Properties predicted by machine learning for materials that may not exist.

Calculations on Ba2YAlTe5 (Cmc21) (at 300 K) with ML-r2SCAN+rVV10 yield an isotopically pure lattice thermal conductivity of 1.4 W/(m K).
With ML-r²SCAN, we obtain for NaCoHfS3 (P21/m) (at 300 K) an isotopically pure lattice thermal conductivity of 2.2 W/(m K).
Calculations on ScAc3O6 (R-3, No. 148) with ML-r2SCAN+rVV10 yield a mean lattice thermal conductivity with one isotope of each element at 300 K by the Boltzmann equation in r2SCAN of 5 W/(m K).
With ML-r²SCAN, we obtain for MgGa10O16 (R3m) a mean lattice thermal conductivity with one isotope of each element at 300 K by the Boltzmann equation in r2SCAN of 13 W/(m K).
With ML-r2SCAN+rVV10, we obtain for Ga8Te4Se3SO4 (Cc, No. 9) (evaluated at temperature T = 300 K) an isotopically pure lattice thermal conductivity of 3.1 W/(m K).
Calculations on SrCo(SO4)2 (R-3) (at 300 K) with ML-r2SCAN+U yield an isotopically pure lattice thermal conductivity of 2.1 W/(m K).
With ML-r²SCAN, we obtain for Ag4H2Se12O27 (Cm) a mean lattice thermal conductivity with one isotope of each element at 300 K by the Boltzmann equation in r2SCAN of 0.6 W/(m K).
With ML-r2SCAN+rVV10, we obtain for zincblende strontium selenide a mean lattice thermal conductivity with one isotope of each element at 300 K by the Boltzmann equation in r2SCAN of 5 W/(m K).
With ML-r²SCAN, we obtain for double perovskite IrZnSr2O6 (P21/c, No. 14) (evaluated at temperature T = 300 K) an isotopically pure lattice thermal conductivity of 2.7 W/(m K).
Calculations on BaZrF6 (barium hexafluorozirconate) (P21/c, No. 14) (evaluated at temperature T = 300 K) with ML-r²SCAN yield an isotopically pure lattice thermal conductivity of 1.0 W/(m K).
Calculations on NiRe2O8 (C2/m) (at 300 K) with ML-r²SCAN yield an isotopically pure lattice thermal conductivity of 2.1 W/(m K).
Calculations on Ce2KRb3Se6 (C2/m, No. 12) (evaluated at temperature T = 300 K) with ML-r²SCAN yield an isotopically pure lattice thermal conductivity of 1.5 W/(m K).